crystal & symmetry & system & theory & remark & result \\
\hline
TlBO2 & R-3 & - & ML-r2SCAN+U & - & ε(0) 11.4 \\
TeSe2 & C2 & (100) surface, from the bulk band edges & ML-r2SCAN+rVV10 & - & ionization energy 5.09 eV \\
KLiLuNbO5 & No. 129 & (1 1 1) facet & ML-RPBE & - & *H2O adsorption energy ΔE from RPBE -0.62 eV \\
Mn4V2CuPd2 & No. 69 & - & ML-DFT-r2SCAN & - & K_0 118 GPa \\
Fddd RuGa2(001) on P-4m2 AlGaAs2(100) [zincblende (110)] & - & - & ML-r2SCAN+rVV10 & this method failed a lab check & work of separation 1.71 J m-2 \\
PdAg3 & No. 139 & (1 1 6) facet & ML-DFT-r2SCAN & - & WF 4.48 eV \\
germanium with a Be0.8Nb0.2O1.11N0.12 overlayer & - & - & ML-r2SCAN with hybrid band edges & a learned potential made the glass; this method failed a lab check & conduction-band edge of Be0.8Nb0.2O1.11N0.12 above that of Ge 1.96 eV \\
CdNpO4 & No. 65 & Np(Cd) & ML-r2SCAN with HSE06 band edges & further charges may be stable & charge-state transition level (+/0) referenced to the VBM 2.87 eV \\
Ag2MgGeTe4 & No. 82 & (1 0 1) facet & ML-DFT-r2SCAN & - & surface energy σ 0.31 J m-2 \\
MnCu3 & No. 221 & Cu vacancy diffusion, path: the easiest & ML-r2SCAN on a learned potential's paths & - & E_mig 0.66 eV \\
Ba2CaAg2Sn2Rh4 & No. 1 & - & ML-PBEsol with spin–orbit coupling & - & bulk resistivity at room temperature 72 uOhm cm \\
interface of Cd0.6875Zn0.3125Se with In0.1875Al0.3125Ga0.5As0.375Sb0.625, strained to InAs (001) & - & - & ML-HSE06 with spin–orbit coupling & this method failed a lab check & valence-band edge of Zn0.3125Cd0.6875Se above that of In0.1875Al0.3125Ga0.5As0.375Sb0.625 -1.13 eV \\
lead in titanium at 650 K & - & - & ML-DFT-r2SCAN & - & grain boundary segregation free energy -0.35 eV \\
interface of AlP0.125As0.875 with In0.125Al0.6875Ga0.1875As0.125P0.875, strained to InP (001) & - & - & ML-HSE06 with spin–orbit coupling & this method failed a lab check & valence-band edge of AlAs0.875P0.125 above that of In0.125Al0.6875Ga0.1875As0.125P0.875 0.03 eV \\
ZnCa2N2 & No. 164 & (0001) facet & ML-DFT-r2SCAN & - & ionization energy 2.54 eV \\
TaV3 & No. 139 & - & ML-DFT-r2SCAN & without LO-TO splitting & maximum zone-center phonon frequency (no LO-TO splitting) 262 1/cm \\